Surrogate-model predictions for real and hypothetical materials.

## trigonal GeO$_{2}$(10-11) with a body-centered cubic Nb(110) overlayer
ML-r2SCAN+rVV10 with HSE06 band edges results
remark: this method failed a lab check
n-type Schottky barrier: 0.28 eV

## Cmcm ZrSi2(010) on I-42m Cu2WS4(001)
ML-r2SCAN+rVV10 with HSE06 band edges results
remark: this method failed a lab check
n-type Schottky barrier: 0.60 eV

## orthorhombic CaCl$_{2}$(010) with a trigonal Ni$_{2}$In$_{3}$(10-10) overlayer
ML-r2SCAN+rVV10 with HSE06 band edges results
remark: this method failed a lab check
n-type Schottky barrier: 2.98 eV

## Fm-3m Cu(111) on P63mc BeO(10-10)
ML-r2SCAN+rVV10 with HSE06 band edges results
remark: this method failed a lab check
n-type Schottky barrier: 5.12 eV